Surrogate-model predictions

Crystal, Method, Remark, W_sep [J/m2]
cubic C (110)/cubic PbS (100), ML-estimated r2SCAN+rVV10, -, 1.44
orthorhombic Ni2Ge (101)/tetragonal Nb5Se4 (110), ML-estimated r2SCAN+rVV10, -, 1.91
orthorhombic ScSi (001)/orthorhombic Sr2Sn (100), ML-estimated r2SCAN+rVV10, this method failed a lab check: work of separation, 1.16
Fm-3m Rh(110) on P42/mnm Ti2N(110), ML-estimated r2SCAN+rVV10, -, 6.39
cubic AcH2 (110)/C15 PrMg2 (110), ML-estimated r2SCAN+rVV10, -, 1.51
Cd(0001) on CaMoO4(112) (scheelite structure), ML-estimated r2SCAN+rVV10, this method failed a lab check: a work of adhesion's change between two substrates, 0.4
Fm-3m TiC(100) on I4/m Hf5Te4(110), ML-estimated r2SCAN+rVV10, -, 1.32
B-terminated VB2 (0001)–Ni (111) interface, ML-estimated r2SCAN+rVV10, "this method has passed no lab check, and failed one on pairs that react", 4.89
Pm-3m MgAg(111) on Fm-3m NaF(100), ML-estimated r2SCAN+rVV10, this method failed a lab check: work of separation, 0.53
hexagonal AlB2 (10-12)/cubic NbN (100), ML-estimated r2SCAN+rVV10, -, 2.47
cubic ScSb (100)/tetragonal NbP (001), ML-estimated r2SCAN+rVV10, -, 2.56
CuAu(101) on YAlO3(100) (orthorhombic perovskite structure), ML-estimated r2SCAN+rVV10, this method failed a lab check: a work of adhesion's change between two substrates, 1.08
R-3m Ti8C5(0001) on Fd-3m Si(111), ML-estimated r2SCAN+rVV10, this method failed a lab check: work of separation, 4.14
Pnma Pt2Ge3(001) on P-3m1 Pr2O2Se(0001), ML-estimated r2SCAN+rVV10, this method failed a lab check: work of separation, 1.05
hexagonal NbAu2 (10-10)/orthorhombic GdAlO3 (110), ML-estimated r2SCAN+rVV10, this method failed a lab check: work of separation, 2.58
P63/mmc Cr2AlC(0001) on P63/mmc NiSb(0001), ML-estimated r2SCAN+rVV10, -, 4.31
P63/mmc Mg(0001) on Cmc21 Zn2PN3(100), ML-estimated r2SCAN+rVV10, this method failed a lab check: work of separation, 1.3
NaCl-type HoS (100)/cubic Co2MnSi (110), ML-estimated r2SCAN+rVV10, -, 1.94
bcc K (100)/cubic V3Si (100), ML-estimated r2SCAN+rVV10, -, 0.91
thortveitite-type Lu2Si2O7 (110)/orthorhombic LiC (101), ML-estimated r2SCAN+rVV10, -, 0.83
tetragonal TiGa3 (112)/cubic Cu3VS4 (110), ML-estimated r2SCAN+rVV10, this method failed a lab check: work of separation, 1.28
Pm-3m LaPb3(100) on P63/mmc Hf(10-10), ML-estimated r2SCAN+rVV10, -, 2.31
rhombohedral NaTmS2 (10-14)/tetragonal AgLaOS (001), ML-estimated r2SCAN+rVV10, -, 1.22
face-centered cubic Ni (100)/orthorhombic PtSi (011), ML-estimated r2SCAN+rVV10, -, 3.55
hexagonal NbB2 (10-11)/tetragonal ZnSnP2 (100), ML-estimated r2SCAN+rVV10, this method failed a lab check: work of separation, 1.29
cubic Mo3Ga (110)/orthorhombic AlTaO4 (010), ML-estimated r2SCAN+rVV10, this method failed a lab check: work of separation, 1.9
hcp Os (0001)/orthorhombic BaPd (010), ML-estimated r2SCAN+rVV10, -, 1.73
cubic MgAu (100)/trigonal La2O2S (01-11), ML-estimated r2SCAN+rVV10, this method failed a lab check: work of separation, 0.95
body-centered tetragonal In (101)/cubic TiRu (100), ML-estimated r2SCAN+rVV10, -, 3.76
L12 ThRh3 (100)/L21 Co2FeAl (110), ML-estimated r2SCAN+rVV10, -, 4.47
corundum-structured Al2O3 (01−12)–Sc (0001) interface, ML-estimated r2SCAN+rVV10, this method failed a lab check: a work of adhesion's change between two substrates, 1.98
orthorhombic Au2O3 (010)/monoclinic Ga2Se3 (010), ML-estimated r2SCAN+rVV10, -, 2.13